Learned estimates of DFT results for known or invented materials

| crystal | symmetry | case | theory | remark | result |
|---|---|---|---|---|---|
| LiHg2AlTe4 | Pmn21 | - | ML-r²SCAN+rVV10 | - | estimated bandgap energy 1.14 eV |
| LuRhGeO5 | Pbam | - | ML-DFT-r2SCAN | - | shear modulus G 90 GPa |
| NaGd | P4/nmm | - | ML-DFT-r2SCAN | - | shear modulus G 9.6 GPa |
| Pnnm FeAs2(101) on P63mc InN(11-20) | - | - | ML-r²SCAN+rVV10 with HSE06 band edges | - | valence-band edge of the film above that of the substrate 0.84 eV |
| RbPHS3 | C2/m | - | ML-GW (G0W0 from HSE06) | - | estimated bandgap energy 4.39 eV |
| Ba3Ga3N5 | P-1 | Nb interstitial defect | an ML model of the study of a defect (r²SCAN, against HSE06's band edges, with one trapped carrier's self-interaction removed) | further charges may be stable | defect formation energy at mid-gap under the most favorable growth conditions 4.05 eV |
| CrBrClF | R3 | - | ML-r²SCAN+U+rVV10 | - | shear modulus G 17.0 GPa |
| RbTl2F8 | C2/m | - | ML-DFT-HSE06 | - | estimated bandgap energy 3.02 eV |